ML estimates for possibly hypothetical materials (not first-principles results).

ML-r2SCAN predicts that paired Po-on-Pd and Pd-on-Po antisites in PdPo (space group I4mm) (charge: 0) has a formation energy of a pair of neighbouring anti-site defects of 2.39 eV.
ML-r2SCAN predicts that La3MnFeSe7 (space group I4) has a shear elastic modulus of 25.0 GPa.
ML-r2SCAN+rVV10 with HSE06 band edges gives Fm-3m ScSe (100)/P21/c Ba2Bi2O5 (011) (remark: this method failed a lab check) an n-SBH of -0.01 eV.
ML-HSE06 gives Sn2LuS4 (space group Imma) a predicted VBM–CBM gap of 0.00 eV.
ML-r2SCAN+rVV10 gives the (20-1) surface of Ba3Ag2As4 (space group C2/m) a surface energy of 0.71 J/m².
ML-r2SCAN gives the amorphous SiO2/HfO2 interface with 10.9×10¹⁴ promethium atoms per cm² added as an oxide layer (remark: a learned potential made the glass; this method failed a lab check; the HfO2 is largely crystalline) a ΔVth of -0.546 V.
ML-r2SCAN gives Mn7NiSb6Au2 (space group P1) a heat of formation of -0.22 eV atom⁻¹.
ML-r2SCAN with HSE06 band edges predicts that a ZrB2/Ge (111) Schottky junction (remark: this method failed a lab check) has an n-SBH of 0.55 eV.
ML-r2SCAN+rVV10 with HSE06 band edges predicts that the Hf (10-10)/single-layer arsenene junction (remark: this method failed a lab check) has an n-SBH of 1.35 eV.
ML-r2SCAN+rVV10 gives Sn9H7NO4Zn (space group C2/c) an electron effective mass m* of 0.58 m₀.
ML-r2SCAN+rVV10 gives Ba14Zr14Ti7MoN29 (space group I-4m2) a heat of formation of -1.49 eV atom⁻¹.
an ML model of the study of a defect (r2SCAN, against HSE06's band edges) predicts that interstitial H in CdBe4Te5 (space group I-4) (remark: further charges may be stable) has a defect formation energy E_f (EF at midgap, most favorable chemical potentials) of 1.66 eV.